Properties predicted by machine learning:

Calculations on ordered Mg0.25Zn0.75S (Pmc2_1, #26) with ML-DD-r²SCANH with spin-orbit coupling yield an estimated band gap of 4.35 eV.
With ML-HSE, we obtain for Mg5Mn2Fe2O10 (C2/m) an estimated band gap of 2.00 eV.
With ML-HSE, we obtain for ScOF (scandium oxide fluoride) (Cmcm, #63) an estimated band gap of 6.48 eV.
With ML-HSE06+D3, we obtain for Ba2 Cr3 Cu6 Se16 (P-42m, #111) an estimated band gap of 0.00 eV.
With ML-HSE, we obtain for Mn1 P1 Se1 (Pnma, #62) an estimated band gap of 0.00 eV.
Calculations on ordered BaAgSb1.75As0.25 (P4/nmm, #129) with ML-HSE yield an estimated band gap of 0.00 eV.
With ML-HSE, we obtain for O8 Ra1 Rh4 (R-3m, #166) an estimated band gap of 0.04 eV.
Calculations on Ca2 Cu1 N6 Ta3 (R-3m, #166) with ML-HSE yield an estimated band gap of 0.00 eV.
With ML-HSE, we obtain for LiBiO3 (lithium bismuthate) (Cmmm, #65) an estimated band gap of 1.47 eV.
Calculations on Cd1 Cl2 Pt1 Te2 (P3_121, #152) with ML-HSE yield an estimated band gap of 1.35 eV.
With ML-HSE, we obtain for K3 Ni1 O3 (P2_1/c, #14) an estimated band gap of 3.14 eV.
Calculations on SnSeO4 (C2/c) with an ML model of an optimally tuned hybrid with spin-orbit coupling yield an estimated band gap of 4.93 eV.